# Approximate values from a learned model for real and hypothetical materials

Crystal	Space group	Theory	Estimated band-gap energy (incl. SOC) [eV]
Rb6Tl3GaSb4	I-4	ML-r2SCAN	0.8